Formula & Theory & Remark & Energy of formation [eV/atom] \\
\hline
amorphous Lu25Te37S38 & ML-r²SCAN+rVV10 & a learned potential made the glass & -1.0 \\
GeSbTeSe glass (atomic ratio Ge:Sb:Te:Se = 8:32:15:45) & ML-r²SCAN+rVV10 & a learned potential made the glass & -0.1 \\
In21.4Sn10.3Si5.2O63.1 glass & ML-r²SCAN+rVV10 & a learned potential made the glass & -2.0 \\
ZnGeSb glass (atomic ratio Zn:Ge:Sb = 57:5:38) & ML-r²SCAN+rVV10 & a learned potential made the glass & 0.1 \\
Nb24La4.8Ta1.2O70.1 glass & ML-r²SCAN+rVV10 & a learned potential made the glass & -3.0 \\
amorphous W81Zn10Sb9 oxide & ML-r²SCAN+rVV10 & a learned potential made the glass & -2.1 \\
GeAsTe glass (atomic ratio Ge:As:Te = 11:13:76) & ML-r²SCAN+rVV10 & a learned potential made the glass & 0.1 \\
amorphous Fe27Ti54Hf9B10 & ML-DFT (r2SCAN) & a learned potential made the glass & 0.0 \\